Values estimated by a neural network for materials that may not exist (not calculations)

We ran ML-DFT-r2SCAN on tetragonal ThCuVO (space group P4/nmm, No. 129) and found that its plasma frequency is 2.7 eV.